# Predictions of a model fitted to DFT for real and hypothetical materials (not first-principles results)

ML-r²SCAN gives CuSrBaH2Br2 in #15 (at T = 300 K) a heat capacity weighted anharmonic linewidth percent of frequency of 3.63.
ML-r²SCAN+rVV10 predicts that Ba6AsN3 in #146 (at T = 300 K) has a heat capacity weighted anharmonic linewidth percent of frequency of 5.66.